O vacancy (V_O) diffusion in tetragonal Ba₄HfTi₃O₁₂ in I4mm, tetragonal (ion charge: -2, path: the easiest) was studied in ML-r2SCAN on a learned potential's paths, where its barrier height for migration equals 0.65 eV. Interstitial Pd diffusion in orthorhombic ZnPd₃O₇ in Pnma, orthorhombic (ion charge: 1, path: the easiest) was studied in ML-r2SCAN on a learned potential's paths, where its barrier height for migration equals 1.07 eV. Within ML-r2SCAN on a learned potential's paths, Mg vacancy (V_Mg) diffusion in hexagonal Mg in P6₃/mmc, hexagonal (path: the easiest) is found to have a barrier height for migration of 0.39 eV. Within ML-r2SCAN on a learned potential's paths, S vacancy (V_S) diffusion in cubic Hg₁₆S₇ in I-43m, cubic (path: the easiest) is found to have a barrier height for migration of 1.13 eV. Interstitial P diffusion in monoclinic Th₅Fe₁₉P₁₂ in C2/m, monoclinic (ion charge: 2, path: the easiest) was studied in ML-r2SCAN+rVV10 on a learned potential's paths, where its barrier height for migration equals 1.39 eV. Within ML-r2SCAN on a learned potential's paths, Si vacancy (V_Si) diffusion in orthorhombic CaFeSi₂ in Cmcm, orthorhombic (path: the easiest) is found to have a barrier height for migration of 0.95 eV. Within ML-r2SCAN on a learned potential's paths, interstitial Cd diffusion in tetragonal CdGeP₂ in I-42d, tetragonal (ion charge: 2, path: the easiest) is found to have a barrier height for migration of 0.22 eV. Within ML-r2SCAN on a learned potential's paths, Ga vacancy (V_Ga) diffusion in tetragonal GaCN₂ in I-42d, tetragonal (ion charge: 2, path: the easiest) is found to have a barrier height for migration of 1.06 eV. O migration by the vacancy mechanism in Ca2PdSiO6 in P21/c (charge: -2, path: the easiest) was studied in ML-r2SCAN on a learned potential's paths, where its barrier height for migration equals 1.20 eV. Within ML-HSE06 on a learned potential's paths, Fe vacancy (V_Fe) diffusion in monoclinic FeNbO₄ in C2/c, monoclinic (ion charge: 3, path: the easiest) is found to have a barrier height for migration of 1.71 eV. Cl migration by the interstitial mechanism in Rb3BrCl2 in Immm (charge: -1, path: the easiest) was studied in ML-HSE06 on a learned potential's paths, where its barrier height for migration equals 0.19 eV. Within ML-r2SCAN on a learned potential's paths, Ni vacancy (V_Ni) diffusion in orthorhombic Ba₅NiCu₄ in Cmcm, orthorhombic (path: the easiest) is found to have a barrier height for migration of 1.17 eV. Within ML-r2SCAN on a learned potential's paths, La migration by the vacancy mechanism in La2Te4O11 in C2/c (charge: 3, path: the easiest) is found to have a barrier height for migration of 1.87 eV. Within ML-r2SCAN on a learned potential's paths, Ba vacancy (V_Ba) diffusion in orthorhombic Ba₂NbAl₃C₂O₁₄ in Ibam, orthorhombic (ion charge: 2, path: the easiest) is found to have a barrier height for migration of 1.83 eV. Within ML-r2SCAN on a learned potential's paths, interstitial Al diffusion in trigonal LaAlV₆Fe₂ in P-31m, trigonal (path: the easiest) is found to have a barrier height for migration of 0.73 eV. Interstitial Se diffusion in cubic Cd₄SSe₃ in P-43m, cubic (path: the easiest) was studied in ML-r2SCAN+rVV10 on a learned potential's paths, where its barrier height for migration equals 0.37 eV. Within ML-r2SCAN on a learned potential's paths, Cu vacancy (V_Cu) diffusion in orthorhombic CuC₅ in Cmcm, orthorhombic (path: the easiest) is found to have a barrier height for migration of 0.92 eV. Within ML-r2SCAN on a learned potential's paths, Pd vacancy (V_Pd) diffusion in hexagonal Pd₅GaGe₃ in P6₃/mcm, hexagonal (path: the easiest) is found to have a barrier height for migration of 0.99 eV. O vacancy (V_O) diffusion in orthorhombic CrMoO₄ in Cmmm, orthorhombic (ion charge: -2, path: the easiest) was studied in ML-HSE06 on a learned potential's paths, where its barrier height for migration equals 1.15 eV. Interstitial Mg diffusion in tetragonal Mg₆SiIn₂ in P4₂/mnm, tetragonal (path: the easiest) was studied in ML-r2SCAN on a learned potential's paths, where its barrier height for migration equals 0.13 eV. Within ML-r2SCAN on a learned potential's paths, Ge vacancy (V_Ge) diffusion in tetragonal TaNb₄Ge₃ in I4/mcm, tetragonal (path: the easiest) is found to have a barrier height for migration of 1.22 eV. Within ML-r2SCAN on a learned potential's paths, Pd vacancy (V_Pd) diffusion in orthorhombic Pd₂MgIr₄Ge₄ in Cmcm, orthorhombic (path: the easiest) is found to have a barrier height for migration of 1.61 eV. S migration by the vacancy mechanism in SiS2 in P-3m1 (charge: -2, path: the easiest) was studied in ML-r2SCAN+rVV10 on a learned potential's paths, where its barrier height for migration equals 1.29 eV. In migration by the vacancy mechanism in In2WN4 in R-3 (charge: 3, path: the easiest) was studied in ML-HSE06 on a learned potential's paths, where its barrier height for migration equals 1.46 eV.